Learned estimates of DFT results for materials that may not exist (not simulated directly).

We ran ML-r²SCAN with HSE06 band edges on the ScPd3/AlN(000-1) metal-semiconductor junction (remark: this method failed a lab check) and found that its Schottky barrier height for electrons is 2.05 eV.